According to ML-DFT (r2SCAN), amorphous SiO2/HfO2 with a mixed-oxide dipole layer (50% Ag, 50% Nd) (remark: a learned potential made the glass; this method failed a lab check; the HfO2 is largely crystalline) has a ΔVth of -0.85 V.

According to ML-DFT (r2SCAN), amorphous SiO2/HfO2 with an oxide layer of 75% Nd and 25% Ga (remark: a learned potential made the glass; this method failed a lab check; the HfO2 is largely crystalline) has a ΔVth of -0.46 V.

At the ML-DFT (r2SCAN) level, amorphous SiO2/HfO2 with an oxide layer of 50% Ce and 50% Hg (remark: a learned potential made the glass; this method failed a lab check; the HfO2 is largely crystalline) shows a ΔVth of -0.60 V.

At the ML-DFT (r2SCAN) level, amorphous SiO2/HfO2 with a mixed-oxide dipole layer (75% W, 25% Ba) (remark: a learned potential made the glass; this method failed a lab check; the HfO2 is largely crystalline) shows a ΔVth of -0.63 V.

At the ML-DFT (r2SCAN) level, amorphous SiO2/HfO2 with a mixed-oxide dipole layer (75% Ac, 25% Ta) (remark: a learned potential made the glass; this method failed a lab check; the HfO2 is largely crystalline) shows a ΔVth of -0.50 V.

At the ML-DFT (r2SCAN) level, amorphous SiO2/HfO2 with a mixed-oxide dipole layer (50% Ge, 50% Tb) (remark: a learned potential made the glass; this method failed a lab check; the HfO2 is largely crystalline) shows a ΔVth of -0.21 V.

At the ML-DFT (r2SCAN) level, amorphous SiO2/HfO2 with a mixed-oxide dipole layer (50% La, 50% Zr) (remark: a learned potential made the glass; this method failed a lab check; the HfO2 is largely crystalline) shows a ΔVth of -0.40 V.

At the ML-DFT (r2SCAN) level, amorphous SiO2/HfO2 with a mixed-oxide dipole layer (50% Ga, 50% Ge) (remark: a learned potential made the glass; this method failed a lab check; the HfO2 is largely crystalline) shows a ΔVth of 0.07 V.

According to ML-DFT (r2SCAN), amorphous SiO2/HfO2 with an oxide layer of 50% Al and 50% Lu, at 10.9×10¹⁴ cations/cm² (remark: a learned potential made the glass; this method failed a lab check; the HfO2 is largely crystalline) has a ΔVth of -0.09 V.

At the ML-DFT (r2SCAN) level, amorphous SiO2/HfO2 with a mixed-oxide dipole layer (50% P, 50% In) (remark: a learned potential made the glass; this method failed a lab check; the HfO2 is largely crystalline) shows a ΔVth of -0.26 V.

At the ML-DFT (r2SCAN) level, amorphous SiO2/HfO2 with an oxide layer of 50% P and 50% U (remark: a learned potential made the glass; this method failed a lab check; the HfO2 is largely crystalline) shows a ΔVth of -0.45 V.

At the ML-DFT (r2SCAN) level, the a-SiO2/a-HfO2 interface with InO_x interlayer (remark: a learned potential made the glass; this method failed a lab check; the HfO2 is largely crystalline) shows a ΔVth of -0.17 V.